Machine-learning estimates, not calculations

formula & symmetry & case & method & result \\
\hline
zinc blende ZnSe & - & Ba–Co defect pair (Ba(Zn)–Co(i)) & ML-predicted HSE06 & E_bind for (Ba(Zn)-Co(i))^1+ from Ba(Zn)^0 + Co(i)^1+ (positive means attraction) 0.13 eV \\
alpha-alumina & - & Ca–S defect pair (Ca(Al)–S(O)) & surrogate HSE06 & E_bind for (Ca(Al)-S(O))^4+ from Ca(Al)^1+ + S(O)^3+ (positive means attraction) 3.21 eV \\
HfZrO4 & Pc & Si on Hf's site next to interstitial K, an ordered alloy & surrogate HSE06 & E_bind for Fermi level at the host's own trapped hole's level (positive means attraction) 0.15 eV \\
monoclinic hafnium oxide & P21/c, #14 & Ti–H defect pair (Ti(Hf)–H(i)) & estimated HSE06 & E_bind for (Ti(Hf)-H(i))^1+ from Ti(Hf)^0 + H(i)^1+ (positive means attraction) 0.2 eV \\
C-type yttrium oxide & - & Hf–Ti defect pair (Hf(Y)–Ti(Y)) & ML-HSE06 & E_bind for neutral defects (positive means attraction) 0.62 eV \\
beta-silicon nitride & P63/m, #176 & Si–Sn defect pair (Si(N)–Sn(Si)) & surrogate HSE06 & E_bind for neutral defects (positive means attraction) 1.7 eV \\
zinc blende indium phosphide & - & Zr–F defect pair (Zr(In)–F(i)) & estimated HSE06 & E_bind for (Zr(In)-F(i))^2+ from Zr(In)^1+ + F(i)^1+ (positive means attraction) 0.07 eV \\
monoclinic zirconia & - & Nb–W defect pair (Nb(Zr)–W(Zr)) & estimated HSE06 & E_bind for (Nb(Zr)-W(Zr))^2+ from Nb(Zr)^1+ + W(Zr)^1+ (positive means attraction) -0.06 eV \\
diamond (carbon) & - & P–Li defect pair (P(C)–Li(i)) & estimated HSE06 & E_bind for neutral defects (positive means attraction) 2.61 eV \\
4H-SiC & P63mc & Hf on C's site next to interstitial O & ML-estimated HSE06 & E_bind for (Hf(C)-O(i))^1+ from Hf(C)^1+ + O(i)^0 (positive means attraction) 1.46 eV \\
rutile germanium dioxide & P42/mnm, #136 & C–Zn defect pair (C(O)–Zn(Ge)) & ML-estimated HSE06 & E_bind for (C(O)-Zn(Ge))^2- from C(O)^0 + Zn(Ge)^2- (positive means attraction) 0.09 eV \\
h-boron nitride & P63/mmc, #194 & Mg–C defect pair (Mg(B)–C(i)) & ML-HSE06 & E_bind for Fermi energy at the conduction band edge (positive means attraction) -0.21 eV \\
α-quartz silica & P3221, #154 & Ba–P defect pair (Ba(Si)–P(O)) & surrogate HSE06 & E_bind for Fermi energy at the valence band edge (positive means attraction) 5.61 eV \\
ceria (CeO2) & Fm-3m, #225 & Li–vacancy defect pair (Li(Ce)–V(Ce)) & estimated HSE06 & E_bind for (Li(Ce)-V(Ce))^6- from Li(Ce)^2- + V(Ce)^4- (positive means attraction) -0.16 eV \\
2H-MoS2 & P63/mmc & Zr on Mo's site next to interstitial Mo & surrogate HSE06 & E_bind for (Zr(Mo)-Mo(i))^0 from Zr(Mo)^2- + Mo(i)^2+ (positive means attraction) 2.02 eV \\
rhombohedral lanthanum aluminate & R-3c, #167 & Cd–In defect pair (Cd(Al)–In(La)) & ML-HSE06 & E_bind for neutral defects (positive means attraction) 0.36 eV \\
2H-tungsten diselenide & - & La–Si defect pair (La(W)–Si(W)) & ML-predicted HSE06 & E_bind for neutral defects (positive means attraction) 0.96 eV \\
silicon-I & - & Na–vacancy pair (Na(Si)–V(Si)) & ML-HSE06 & E_bind for (Na(Si)-V(Si))^1- from Na(Si)^1- + V(Si)^0 (positive means attraction) 3.24 eV \\
ZnTe & F-43m & As on Zn's site next to interstitial Be & ML-HSE06 & E_bind for (As(Zn)-Be(i))^1+ from As(Zn)^1- + Be(i)^2+ (positive means attraction) 1.42 eV \\
hexagonal lanthanum oxide & P-3m1, #164 & Li–O defect pair (Li(La)–O(La)) & ML-HSE06 & E_bind for (Li(La)-O(La))^1+ from Li(La)^0 + O(La)^1+ (positive means attraction) 1.05 eV \\
2H-aluminum nitride & - & Li–W defect pair (Li(Al)–W(Al)) & ML-predicted HSE06 & E_bind for neutral defects (positive means attraction) 5.78 eV \\
monoclinic IGZO (InGaZnO4) & P2/m, #10 & Ba–Re defect pair (Ba(In)–Re(Ga)), atomically ordered alloy & surrogate HSE06 & E_bind for (Ba(In)-Re(Ga))^0 from Ba(In)^1- + Re(Ga)^1+ (positive means attraction) 0.36 eV \\
β-Ga2O3 & C2/m & Al on Ga's site next to Nb on Ga's site & ML-estimated HSE06 & E_bind for Fermi energy at the conduction band edge (positive means attraction) 0.01 eV \\
sinoite (disilicon dinitride oxide) & - & vacancy–Cu defect pair (V(O)–Cu(i)) & estimated HSE06 & E_bind for (V(O)-Cu(i))^2- from V(O)^1- + Cu(i)^1- (positive means attraction) 1.3 eV \\
tetragonal tin monoxide & - & Mo–Sn defect pair (Mo(Sn)–Sn(i)) & ML-HSE06 & E_bind for (Mo(Sn)-Sn(i))^2+ from Mo(Sn)^0 + Sn(i)^2+ (positive means attraction) 0.59 eV \\
ZB GaAs & - & Br on As's site next to Si on As's site & estimated HSE06 & E_bind for (Br(As)-Si(As))^1+ from Br(As)^2+ + Si(As)^1- (positive means attraction) 0.55 eV \\
2H-WS2 & P63/mmc & Si on W's site next to a vacancy of W & estimated HSE06 & E_bind for Fermi energy at the valence band edge (positive means attraction) 0.88 eV \\
3C-gallium phosphide & - & Se–vacancy defect pair (Se(P)–V(P)) & ML-HSE06 & E_bind for (Se(P)-V(P))^1- from Se(P)^1+ + V(P)^2- (positive means attraction) 0.97 eV \\
hexagonal gallium nitride & - & Mn–Co defect pair (Mn(Ga)–Co(i)) & ML-HSE06 & E_bind for (Mn(Ga)-Co(i))^3+ from Mn(Ga)^1+ + Co(i)^2+ (positive means attraction) 0.03 eV \\
rutile tin dioxide & - & Sb–Se defect pair (Sb(Sn)–Se(O)) & ML-HSE06 & E_bind for neutral defects (positive means attraction) 0.02 eV \\
zinc blende gallium antimonide & F-43m, #216 & Be–N defect pair (Be(Ga)–N(i)) & ML-estimated HSE06 & E_bind for neutral defects (positive means attraction) 1.04 eV \\
periclase (magnesium oxide) & - & Mn–S defect pair (Mn(Mg)–S(O)) & surrogate HSE06 & E_bind for neutral defects (positive means attraction) 0.44 eV \\